* FeSiPO6 (P42nm): ML-r2SCAN+U effective mass of holes 1.84 m₀
* C$_7$H$_6$FPS (P-1): ML-r2SCAN+rVV10 effective mass of holes 6.4 m₀
* Sc$_2$Tl$_2$K$_2$O$_6$ (C2/m): ML-r2SCAN+rVV10 effective mass of holes 1.70 m₀
* Sr$_{14}$Rb$_7$K$_3$Cs$_7$Sb$_{14}$As (P-1): ML-r2SCAN+rVV10 effective mass of holes 4.0 m₀
* InAgK$_2$F$_6$ (R3): ML-r²SCAN effective mass of holes 8.8 m₀
* C$_{21}$H$_{19}$N$_3$O$_4$ (P1): ML-r2SCAN+rVV10 effective mass of holes 10.9 m₀
* BeSc2GeS6 (P21/c): ML-HSE06 with spin-orbit coupling where it matters, averaged at 300 K, over all directions average effective mass of holes with the HSE06 hybrid functional 1.04 m₀
* PdSnHfSr$_3$O$_9$ (P-3m1): ML-r²SCAN effective mass of holes 2.65 m₀
* NaMn(CO3)2 (P-1): ML-r2SCAN+U effective mass of holes 8.2 m₀
* Rb15Li6Ag9P4N6O40 (P-1): ML-r²SCAN effective mass of holes 12.3 m₀
* Te$_2$SO$_6$F$_6$ (P4/n): ML-r2SCAN+rVV10 effective mass of holes 4.3 m₀
* Cr$_3$Po$_3$ICl$_2$ (C2/c): ML-r2SCAN+rVV10 effective mass of holes 0.90 m₀